# Learned estimates of DFT results

When Sr on Ag's site in AgInTeS in Cc is calculated with ML-r2SCAN+rVV10 with HSE06 band edges (remark: further charges may be stable), the (+1/0) level relative to the valence band maximum is 1.14 eV.